Learned estimates of DFT results for real and hypothetical materials

## BaTaF7 (P21/m)
ML-r2SCAN results
constant-volume specific heat capacity at 298 K: 0.418 J/g·K

## Mn<sub>2</sub>TiSe<sub>6</sub> (C2/m)
ML-r2SCAN+rVV10 results
constant-volume specific heat capacity at 298 K: 0.339 J/g·K

## MgInAgF<sub>8</sub> (C2/c)
ML-r2SCAN+rVV10 results
constant-volume specific heat capacity at 298 K: 0.579 J/g·K

## InAg6As5 (I422)
ML-r2SCAN results
constant-volume specific heat capacity at 298 K: 0.256 J/g·K

## CaFeNbO6 (P312)
ML-r2SCAN+U results
constant-volume specific heat capacity at 298 K: 0.593 J/g·K

## Sr2Nd3AlSiTe2Se8 (P1)
ML-r2SCAN+rVV10 results
constant-volume specific heat capacity at 298 K: 0.260 J/g·K

## Sr<sub>23</sub>CuW<sub>7</sub>ReO<sub>48</sub> (P1)
ML-r2SCAN+U results
constant-volume specific heat capacity at 298 K: 0.373 J/g·K

## Gd<sub>4</sub>TiSn<sub>2</sub>O<sub>12</sub> (Pnnm)
ML-r2SCAN results
constant-volume specific heat capacity at 298 K: 0.338 J/g·K

## KNaS (P4/nmm)
ML-r2SCAN+rVV10 results
constant-volume specific heat capacity at 298 K: 0.750 J/g·K

## BaAt<sub>2</sub> (Pnma)
ML-r2SCAN+rVV10 results
constant-volume specific heat capacity at 298 K: 0.136 J/g·K

## Ca2ThTi8O20 (I422)
ML-r2SCAN results
constant-volume specific heat capacity at 298 K: 0.559 J/g·K

## NaAg<sub>3</sub>ZrTe<sub>4</sub> (P-43m)
ML-r2SCAN+rVV10 results
constant-volume specific heat capacity at 298 K: 0.231 J/g·K

## Rb<sub>2</sub>Zn<sub>2</sub>HfS<sub>5</sub> (Cmcm)
ML-r2SCAN results
constant-volume specific heat capacity at 298 K: 0.359 J/g·K

## Cd3BeO4 (Pmn21)
ML-r2SCAN results
constant-volume specific heat capacity at 298 K: 0.380 J/g·K

## NaZnAl<sub>2</sub>N<sub>3</sub> (Pbam)
ML-r2SCAN results
constant-volume specific heat capacity at 298 K: 0.666 J/g·K

## gadolinium oxyorthosilicate (Gd<sub>2</sub>SiO<sub>5</sub>) (P2<sub>1</sub>/c)
ML-r2SCAN results
constant-volume specific heat capacity at 298 K: 0.346 J/g·K

## La(SO<sub>3</sub>)Cl (Pnma)
ML-r2SCAN results
constant-volume specific heat capacity at 298 K: 0.456 J/g·K

## lithium orthoniobate (Li<sub>3</sub>NbO<sub>4</sub>) (P2/c)
ML-r2SCAN results
constant-volume specific heat capacity at 298 K: 0.831 J/g·K

## C<sub>30</sub>H<sub>46</sub> (P-1)
ML-r2SCAN results
constant-volume specific heat capacity at 298 K: 1.44 J/g·K

## yttrium orthosilicate (Y<sub>2</sub>SiO<sub>5</sub>) (C2/c)
ML-r2SCAN results
constant-volume specific heat capacity at 298 K: 0.500 J/g·K

## RaMgSbF (P4/nmm)
ML-r2SCAN+rVV10 results
constant-volume specific heat capacity at 298 K: 0.246 J/g·K

## stannous fluoride (SnF<sub>2</sub>) (P6<sub>3</sub>/m)
ML-r2SCAN+rVV10 results
constant-volume specific heat capacity at 298 K: 0.433 J/g·K

## Ca2ThGe4Sb4O20 (P21)
ML-r2SCAN results
constant-volume specific heat capacity at 298 K: 0.415 J/g·K

## Sn<sub>2</sub>MoO<sub>6</sub> (C2/m)
ML-r2SCAN+rVV10 results
constant-volume specific heat capacity at 298 K: 0.387 J/g·K